Estimated by a model fitted to DFT

According to ML-predicted HSE06 hybrid DFT, the Hf_Si-Li_i associate in β-Si3N4 (P63/m, No. 176) (remark: shallow levels aren't counted) has a transition level below conduction band (-2/-3) of 0.19 eV.